Surrogate-model predictions

Compound  Symmetry  Case  Theory  Result
diamond cubic Si  Fd-3m, no. 227  cobalt–manganese defect pair (Co_i–Mn_i)  ML-estimated HSE  Eb for Co_i^× + Mn_i^× ⇌ (Co_i-Mn_i)^× (> 0 is attractive) 0.75 eV
GaN  P63mc  Pd migration by the interstitial mechanism, wurtzite, charge +3  surrogate r²SCAN  migration barrier 1.21 eV
β-Ga2O3  -  oxygen–vacancy defect pair (OGa–VGa)  ML-HSE  Eb for O_Ga^• + Va_Ga^× ⇌ (O_Ga-Va_Ga)^• (> 0 is attractive) 1.52 eV
CdTe  F-43m, no. 216  nitrogen–vacancy pair moving on the tellurium sublattice, zinc-blende, singly positive  ML-r²SCAN  migration barrier 1.51 eV